Estimated by a model fitted to DFT

{"compound": "film of trititanium aluminide (101̄0) on thorium mononitride (100)", "method": "estimated r2SCAN+rVV10", "work of separation per unit area [J m-2]": 2.57}